Task: estimate the ML-r2SCAN with HSE06 band edges result for a PdBi2/InAlP2(001) Schottky contact (remark: this method failed a lab check).
Answer: electron barrier 1.27 eV

Task: estimate the ML-r2SCAN with HSE06's shift result for amorphous Al78Cu19Si3 oxide (remark: a learned potential made the glass; this method failed a lab check).
Answer: estimated Tauc gap 4.27 eV

Q: What does ML-r2SCAN meta-GGA give for Mn in the Au matrix (T = 600 K)?
A: The free energy of segregation to grain boundaries is -0.05 eV.

Task: estimate the ML-r2SCAN meta-GGA result for amorphous W75B25 (remark: a learned potential made the glass; the modulus is about 15% above a fully relaxed glass's).
Answer: Young's modulus 269 GPa

Task: estimate the ML-r2SCAN+rVV10 result for Cs4Rb2AlInP4 in Pmmn.
Answer: hole mass 1.54 m_e

Q: What does ML-r2SCAN+rVV10 give for amorphous Sb–Te–Se–S (24 at.% Sb, 20 at.% Te, 41 at.% Se and 15 at.% S) (remark: a learned potential made the glass)?
A: The Young's modulus is 18.8 GPa.

Task: estimate the ML-r2SCAN+rVV10 with HSE06 band edges result for ML hafnium diselenide/yttrium(10-10) (remark: this method failed a lab check).
Answer: electron barrier 0.24 eV

Q: What does ML-HSE06 hybrid DFT give for hexagonal SrCa2Al10O18 in P-6, #174?
A: The estimated band gap is 6.15 eV.

Task: estimate the ML-r2SCAN meta-GGA result for cubic LiScIrAs in F-43m, #216.
Answer: shear modulus 51 GPa

Q: What does ML-r2SCAN meta-GGA give for Bi2GeO5 in Cmc21?
A: The mean linear thermal expansion at 300 K is 9.5 ppm/K.

Task: estimate the ML-r2SCAN meta-GGA result for orthorhombic Cu2SnTeS2 in Imm2, #44.
Answer: electron effective mass 0.164 electron masses

Q: What does ML-r2SCAN meta-GGA give for triclinic barium pyroarsenate in P-1, #2?
A: The static dielectric constant is 10.0.

Q: What does ML-HSE06 hybrid DFT give for hexagonal aluminum antimonide(11-20) in P63mc, #186 (from the bulk band edges)?
A: The ionization energy is 5.08 eV.

Task: estimate the ML-r2SCAN with HSE06 band edges result for the Mg self-interstitial (Mg_i) in tetragonal magnesium orthotitanate in P4322, #95 (growth conditions most conducive to defect formation) (remark: further charges may be stable).
Answer: formation energy with Fermi level in mid gap -0.93 eV

Q: What does an ML model of a dielectric-dependent hybrid + SOC give for Ba0.5Pb0.5HfO3/SrHfO3 on Ba0.5Pb0.5Hf0.25Sn0.75O3(001) (remark: this method failed a lab check)?
A: The electron barrier from the first layer into the second is 1.17 eV.

Task: estimate the ML-r2SCAN+rVV10 result for monoclinic BiAsTeS2 in P21/m, #11.
Answer: hole mass 0.46 m_e